Estimates for ideal, clean interfaces

With ML-predicted r²SCAN+rVV10, we obtain for Pnnm Bi2O2S(021) on Fm-3m PbSe(111) a work of separation of 0.4 J/m².
Calculations on Fd-3m YIr2(110) on P4/nmm ZrSiSe(001) with ML-predicted r²SCAN+rVV10 yield a work of separation of 1.8 J/m².